# Surrogate-model predictions for materials that may not exist (not first-principles results)

Within ML-HSE, orthorhombic Mg<sub>2</sub>GeS<sub>4</sub> in Cmcm, No. 63 is found to have an estimated energy band gap of 3.0 eV.

Within ML-HSE, rhombohedral Mn<sub>2</sub>FeIO<sub>6</sub> in R3, No. 146 is found to have an estimated energy band gap of 2.2 eV.